Machine-learning estimates, not calculations

Q: What does estimated HSE give for a pair made of a Fe interstitial defect and a C interstitial defect in disilicon dinitride oxide [Cmc2_1] (remark: shallow levels aren't counted)?
A: The (-1/0) thermodynamic transition level above the valence band edge is 3.97 eV.

Q: What does surrogate HSE give for a pair made of Mo replacing Ga and Be replacing Ga in β-gallium oxide [C2/m] (remark: shallow levels aren't counted)?
A: The (0/+1) thermodynamic transition level above the valence band edge is 2.48 eV.

Q: What does ML-HSE give for a pair made of a H interstitial defect and As replacing Hf in monoclinic hafnium oxide [P2_1/c] (remark: shallow levels aren't counted)?
A: The (-2/0) thermodynamic transition level above the valence band edge is 4.17 eV.

Task: estimate the ML-estimated HSE result for a pair made of Ti replacing In and C replacing In in c-indium oxide (remark: shallow levels aren't counted).
Answer: (+2/+3) thermodynamic transition level above the valence band edge 0.22 eV

Task: estimate the ML-predicted HSE result for a pair made of a Mn interstitial defect and Ga replacing Si in zinc-blende Si0.5Ge0.5 [F-43m] (chemically ordered alloy) (remark: shallow levels aren't counted).
Answer: (0/+1) thermodynamic transition level above the valence band edge 0.57 eV

Task: estimate the surrogate HSE result for C on Zr's site next to Mg on Zr's site in monoclinic ZrO2 [P21/c] (remark: shallow levels aren't counted).
Answer: (-6/-4) thermodynamic transition level above the valence band edge 5.2 eV

Q: What does surrogate HSE give for a pair made of a Fe interstitial defect and S replacing O in rhombohedral perovskite lanthanum aluminate (remark: shallow levels aren't counted)?
A: The (+1/+2) thermodynamic transition level above the valence band edge is 2.39 eV.

Q: What does ML-predicted HSE give for a pair made of a F interstitial defect and substitutional S in cubic diamond (carbon) (remark: shallow levels aren't counted)?
A: The (-1/0) thermodynamic transition level above the valence band edge is 4.56 eV.

Task: estimate the surrogate HSE result for a pair made of Sc replacing Si and S replacing Si in 4H-silicon carbide (remark: shallow levels aren't counted).
Answer: (0/+1) thermodynamic transition level above the valence band edge 2.31 eV

Q: What does surrogate HSE give for a pair made of Ti replacing Ga and P replacing As in cubic gallium arsenide (remark: shallow levels aren't counted)?
A: The (0/+1) thermodynamic transition level above the valence band edge is 0.59 eV.

Q: What does estimated HSE give for a pair made of the O vacancy and Be replacing Ge in α-quartz germanium dioxide [P3_121] (remark: shallow levels aren't counted)?
A: The (0/+1) thermodynamic transition level above the valence band edge is 1.79 eV.

Q: What does ML-predicted HSE give for a vacancy of Te next to interstitial O in zinc-blende CdTe [F-43m] (remark: shallow levels aren't counted)?
A: The (0/+2) thermodynamic transition level above the valence band edge is 0.98 eV.

Task: estimate the estimated HSE result for a pair made of a F interstitial defect and Si replacing O in wurtzite beryllium oxide [P6_3mc] (remark: shallow levels aren't counted).
Answer: (-3/-1) thermodynamic transition level above the valence band edge 6.07 eV

Task: estimate the estimated HSE result for a pair made of a Be interstitial defect and Cl replacing N in zinc-blende boron nitride (remark: shallow levels aren't counted).
Answer: (0/+1) thermodynamic transition level above the valence band edge 4.98 eV

Q: What does surrogate HSE give for a pair made of a Li interstitial defect and a Li interstitial defect in A-type lanthanum oxide (remark: shallow levels aren't counted)?
A: The (-1/0) thermodynamic transition level above the valence band edge is 5.24 eV.

Task: estimate the surrogate HSE result for a pair made of a Fe interstitial defect and Sc replacing Mo in 2H-molybdenum disulfide (remark: shallow levels aren't counted).
Answer: (-1/0) thermodynamic transition level above the valence band edge 0.98 eV